Tc impurity in Ti at T = 400 K / ML-r2SCAN meta-GGA / intergranular segregation free energy -0.43 eV
Mg impurity in Ta at T = 750 K / ML-r2SCAN meta-GGA / intergranular segregation free energy -0.63 eV
Hg in Mo at 850 K / ML-r2SCAN meta-GGA / intergranular segregation free energy -1.24 eV
K impurity in Pd at T = 600 K / ML-r2SCAN meta-GGA / intergranular segregation free energy -0.96 eV
Sn impurity in Co at T = 550 K / ML-r2SCAN meta-GGA / intergranular segregation free energy -0.65 eV
Cl impurity in Ag at T = 700 K / ML-r2SCAN meta-GGA / intergranular segregation free energy -0.48 eV
B impurity in Ni at T = 400 K / ML-r2SCAN meta-GGA / intergranular segregation free energy -1.62 eV
In impurity in Pt at T = 800 K / ML-r2SCAN meta-GGA / intergranular segregation free energy -0.16 eV